{"compound": "cubic PbPo(100) contacted by cubic Ag(110)", "method": "ML-r²SCAN+rVV10 with HSE06 band edges", "remark": "this method failed a lab check", "Schottky barrier Φ_n [eV]": -0.34}
{"compound": "cubic Cu3VSe4(100) contacted by cubic Cu(100)", "method": "ML-r²SCAN+rVV10 with HSE06 band edges", "remark": "this method failed a lab check", "Schottky barrier Φ_n [eV]": 0.50}
{"compound": "Fd-3m HfW2(110) on Fm-3m CeO2(111)", "method": "ML-r²SCAN+rVV10 with HSE06 band edges", "remark": "this method failed a lab check", "Schottky barrier Φ_n [eV]": 0.72}
{"compound": "orthorhombic BaSiO3(001) contacted by hexagonal TaS2(0001)", "method": "ML-r²SCAN+rVV10 with HSE06 band edges", "remark": "this method failed a lab check", "Schottky barrier Φ_n [eV]": 5.11}
{"compound": "tetragonal ZrO2(001) contacted by tetragonal TaO2(110)", "method": "ML-r²SCAN+rVV10 with HSE06 band edges", "remark": "this method failed a lab check", "Schottky barrier Φ_n [eV]": 0.92}
{"compound": "cubic RbI(100) contacted by tetragonal Hf2Ge(112)", "method": "ML-r²SCAN+rVV10 with HSE06 band edges", "remark": "this method failed a lab check", "Schottky barrier Φ_n [eV]": 0.76}
{"compound": "rhombohedral NaLuS2(10-14) contacted by cubic Ag(111)", "method": "ML-r²SCAN+rVV10 with HSE06 band edges", "remark": "this method failed a lab check", "Schottky barrier Φ_n [eV]": 0.93}
{"compound": "P63/mmc Ti2AlC(0001) on I41/amd ZrSiO4(110)", "method": "ML-r²SCAN+rVV10 with HSE06 band edges", "remark": "this method failed a lab check", "Schottky barrier Φ_n [eV]": 1.31}
{"compound": "trigonal SrMg2Bi2(0001) contacted by hexagonal WN(10-10)", "method": "ML-r²SCAN+rVV10 with HSE06 band edges", "remark": "this method failed a lab check", "Schottky barrier Φ_n [eV]": 1.14}
{"compound": "monoclinic LuNbO4(010) contacted by cubic PrHg(110)", "method": "ML-r²SCAN+rVV10 with HSE06 band edges", "remark": "this method failed a lab check; 4f levels left out", "Schottky barrier Φ_n [eV]": 0.47}
{"compound": "rhombohedral RbLuS2(0001) contacted by tetragonal TiSb2(110)", "method": "ML-r²SCAN+rVV10 with HSE06 band edges", "remark": "this method failed a lab check", "Schottky barrier Φ_n [eV]": 3.03}
{"compound": "SrBiO3(10-1) [C2/m] contacted by orthorhombic PtGe2(110)", "method": "ML-r²SCAN+rVV10 with HSE06 band edges", "remark": "this method failed a lab check", "Schottky barrier Φ_n [eV]": 0.00}
{"compound": "orthorhombic LaScO3(001) contacted by orthorhombic Ir3Si4(100)", "method": "ML-r²SCAN+rVV10 with HSE06 band edges", "remark": "this method failed a lab check", "Schottky barrier Φ_n [eV]": 1.84}
{"compound": "cubic TlCl(110) contacted by cubic TmAu(110)", "method": "ML-r²SCAN+rVV10 with HSE06 band edges", "remark": "this method failed a lab check; 4f levels left out", "Schottky barrier Φ_n [eV]": -0.21}
{"compound": "tetragonal AgGaS2(110) contacted by cubic TaC(100)", "method": "ML-r²SCAN+rVV10 with HSE06 band edges", "remark": "this method failed a lab check", "Schottky barrier Φ_n [eV]": 0.86}
{"compound": "monoclinic CaTiSiO5(100) contacted by tetragonal Ta2Si(211)", "method": "ML-r²SCAN+rVV10 with HSE06 band edges", "remark": "this method failed a lab check", "Schottky barrier Φ_n [eV]": 0.42}
{"compound": "orthorhombic Ta3N5(110) contacted by orthorhombic Ru5Si3(010)", "method": "ML-r²SCAN+rVV10 with HSE06 band edges", "remark": "this method failed a lab check", "Schottky barrier Φ_n [eV]": 0.35}
{"compound": "Fd-3m TiW(100) [bcc (100)] on Pmn21 AgCd2GaS4(100), fit 2", "method": "ML-r²SCAN+rVV10 with HSE06 band edges", "remark": "this method failed a lab check", "Schottky barrier Φ_n [eV]": 0.29}
{"compound": "cubic InSb(110) contacted by tetragonal FePt(001)", "method": "ML-r²SCAN+rVV10 with HSE06 band edges", "remark": "this method failed a lab check", "Schottky barrier Φ_n [eV]": -0.27}
{"compound": "cubic SiGe(110) contacted by cubic HfN(100)", "method": "ML-r²SCAN+rVV10 with HSE06 band edges", "remark": "this method failed a lab check", "Schottky barrier Φ_n [eV]": 1.17}
{"compound": "tetragonal K2HgO2(001) contacted by orthorhombic Pd2B(110)", "method": "ML-r²SCAN+rVV10 with HSE06 band edges", "remark": "this method failed a lab check", "Schottky barrier Φ_n [eV]": 1.44}
{"compound": "Pnma PtSi(011) on Pca21 ZrO2(100)", "method": "ML-r²SCAN+rVV10 with HSE06 band edges", "remark": "this method failed a lab check", "Schottky barrier Φ_n [eV]": 1.07}
{"compound": "cubic Na3OCl(110) contacted by cubic Pd(110)", "method": "ML-r²SCAN+rVV10 with HSE06 band edges", "remark": "this method failed a lab check", "Schottky barrier Φ_n [eV]": 1.43}
{"compound": "cubic PbS(100) contacted by tetragonal TaNi2(001)", "method": "ML-r²SCAN+rVV10 with HSE06 band edges", "remark": "this method failed a lab check", "Schottky barrier Φ_n [eV]": -0.04}
{"compound": "Cmcm YGe(010) on Pm-3m LaAlO3(110)", "method": "ML-r²SCAN+rVV10 with HSE06 band edges", "remark": "this method failed a lab check", "Schottky barrier Φ_n [eV]": 0.48}
{"compound": "tetragonal BaHfN2(001) contacted by hexagonal Ti2InN(0001)", "method": "ML-r²SCAN+rVV10 with HSE06 band edges", "remark": "this method failed a lab check", "Schottky barrier Φ_n [eV]": 1.23}
{"compound": "cubic CsPbBr3(100) contacted by hexagonal Cr2AlC(0001)", "method": "ML-r²SCAN+rVV10 with HSE06 band edges", "remark": "this method failed a lab check", "Schottky barrier Φ_n [eV]": 0.62}
{"compound": "orthorhombic Bi2GeO5(100) contacted by tetragonal TaP(101)", "method": "ML-r²SCAN+rVV10 with HSE06 band edges", "remark": "this method failed a lab check", "Schottky barrier Φ_n [eV]": 0.79}
{"compound": "tetragonal ZrSiO4(110) contacted by tetragonal MnGa(110)", "method": "ML-r²SCAN+rVV10 with HSE06 band edges", "remark": "this method failed a lab check", "Schottky barrier Φ_n [eV]": 1.65}
{"compound": "rhombohedral Cr2O3(0001) contacted by cubic Au(111)", "method": "ML-r²SCAN+rVV10 with HSE06 band edges", "remark": "this method failed a lab check", "Schottky barrier Φ_n [eV]": 2.38}
{"compound": "cubic YNiBi(110) contacted by hexagonal Mg(0001)", "method": "ML-r²SCAN+rVV10 with HSE06 band edges", "remark": "this method failed a lab check", "Schottky barrier Φ_n [eV]": 0.13}
{"compound": "orthorhombic Si2CN4(100) contacted by cubic LuS(100)", "method": "ML-r²SCAN+rVV10 with HSE06 band edges", "remark": "this method failed a lab check", "Schottky barrier Φ_n [eV]": 2.46}